Output of a DFT surrogate for possibly hypothetical materials (not simulated directly):

## Lu3AsS5Cl2 [#9]
ML-r²SCAN shifted to the HSE06 gap results
RI at 589 nm: 2.49

## Ag5ScCl8 [#65]
ML-r²SCAN shifted to the HSE06 gap results
RI at 589 nm: 1.97

## CuCrAs2Se6 [#5]
ML-r²SCAN+rVV10 shifted to the HSE06 gap results
RI at 589 nm: 3.72

## CH2InN5 [#23]
ML-r²SCAN+rVV10 shifted to the HSE06 gap results
RI at 589 nm: 1.90

## SrPb2USe6 [R3]
ML-r²SCAN shifted to the HSE06 gap + SOC results
RI at 589 nm: 3.39

## CaGaTaO5 [#14]
ML-r²SCAN shifted to the HSE06 gap results
RI at 589 nm: 1.95

## C2H6AgO6P [P21/c]
ML-r²SCAN+rVV10 shifted to the HSE06 gap results
RI at 589 nm: 1.67

## C32H16Cl2SiN8 [#2]
ML-r²SCAN+rVV10 shifted to the HSE06 gap results
RI at 589 nm: 2.23

## LiUVO6 [#14]
ML-r²SCAN shifted to the HSE06 gap results
RI at 589 nm: 2.03

## Ca2InRuO6 [#14]
ML-r²SCAN shifted to the HSE06 gap results
RI at 589 nm: 2.43

## CsAlMo2PbO9 [#147]
ML-r²SCAN shifted to the HSE06 gap results
RI at 589 nm: 1.94

## Cs2Tl4O7 [#162]
ML-r²SCAN shifted to the HSE06 gap results
RI at 589 nm: 2.53

## Li2Ga2O(BO3)2 [#14]
ML-r²SCAN shifted to the HSE06 gap results
RI at 589 nm: 1.61

## GeV(PO4)3 [#19]
ML-r²SCAN shifted to the HSE06 gap results
RI at 589 nm: 1.98

## CaV3(BO3)4 [#5]
ML-r²SCAN+U shifted to the HSE06 gap results
RI at 589 nm: 1.84

## Li2AgBi3Se6 [#12]
an ML model of an independent-particle absorption spectrum (r²SCAN+rVV10, shifted to HSE06's gap) results
RI at 589 nm: 4.91

## Na3Bi(CO3)3 [#40]
ML-r²SCAN shifted to the HSE06 gap results
RI at 589 nm: 1.71

## potassium hexachloroniobate(V) (KNbCl6) [#15]
ML-r²SCAN+rVV10 shifted to the HSE06 gap results
RI at 589 nm: 2.18

## Sb(MnH3)(B3)2 [#2]
ML-r²SCAN+rVV10 shifted to the HSE06 gap results
RI at 589 nm: 2.85

## NaTlCoH6 [#216]
ML-r²SCAN shifted to the HSE06 gap + SOC results
RI at 589 nm: 2.55

## Sr2CaMg9Se8S4 [#1]
ML-r²SCAN+rVV10 shifted to the HSE06 gap results
RI at 589 nm: 2.20

## AlP3N6 [Ia-3]
ML-r²SCAN shifted to the HSE06 gap results
RI at 589 nm: 2.12

## Ca2OClF [P-3]
ML-r²SCAN shifted to the HSE06 gap results
RI at 589 nm: 1.67

## Na6Ca3Cd3P2N4 [P-1]
ML-r²SCAN+rVV10 shifted to the HSE06 gap results
RI at 589 nm: 2.95

## Sc4V2O11 [#14]
ML-r²SCAN shifted to the HSE06 gap results
RI at 589 nm: 2.33

## C9H16N2O7Se [#4]
ML-r²SCAN+rVV10 shifted to the HSE06 gap results
RI at 589 nm: 1.72

## MgAg2SnSe3S [P1]
ML-r²SCAN+rVV10 shifted to the HSE06 gap results
RI at 589 nm: 2.85

## dilead trioxide (Pb2O3) [#148]
ML-r²SCAN shifted to the HSE06 gap results
RI at 589 nm: 2.48

## AgKCoBr4 [#11]
ML-r²SCAN+U+rVV10 shifted to the HSE06 gap results
RI at 589 nm: 1.91

## Li10Al2Fe3F25 [#15]
ML-r²SCAN+U shifted to the HSE06 gap results
RI at 589 nm: 1.45

## FeTiSb2O6 [Cmcm]
ML-r²SCAN+U shifted to the HSE06 gap results
RI at 589 nm: 2.35

## ZnW2(PO4)2 [#15]
ML-r²SCAN+U shifted to the HSE06 gap results
RI at 589 nm: 2.04